# Neural-network predictions for known or invented materials (not first-principles results)

Compound  Theory  Result
Cu2ZnSiS4(010) [Pmn2_1]/ZnSe(111)A [F-43m] stack  ML-r2SCAN+rVV10 with HSE06 band edges  valence-band offset (Cu2ZnSiS4 minus ZnSe) -0.22 eV
BiFeO3(11-20) [R3c]/MgTi2O5(001) [Cmcm] stack  ML-r2SCAN+rVV10 with HSE06 band edges  valence-band offset (BiFeO3 minus MgTi2O5) 0.78 eV